Output of a DFT surrogate for real and hypothetical materials (not first-principles results).

* La$_2$PdH$_2$ [I4/mmm]: ML-DFT-r2SCAN interband ε$_2$ at 0.75 eV 24
* LaYDy$_6$ [P-6m2]: ML-DFT-r2SCAN interband ε$_2$ at 0.75 eV 33
* Ba$_{10}$ZnFe$_3$Ag$_2$ [I4/mcm]: ML-DFT-r2SCAN interband ε$_2$ at 0.75 eV 35
* Nb$_5$Ni [Cmmm]: ML-DFT-r2SCAN interband ε$_2$ at 0.75 eV 93